# Neural-network predictions for materials that may not exist (not simulated directly)

Within ML-r²SCAN, melt-quenched amorphous Ti–Zr–Si–O–N (24.2 at.% Ti, 6.5 at.% Zr, 5.4 at.% Si, 47.3 at.% O and 16.6 at.% N) (remark: a learned potential made the glass) is found to have a zero-frequency dielectric constant of 26.0. Within ML-r²SCAN, melt-quenched amorphous In–B–Pb–O (19.6 at.% In, 17.1 at.% B, 4.1 at.% Pb and 59.2 at.% O) (remark: a learned potential made the glass) is found to have a zero-frequency dielectric constant of 12.2.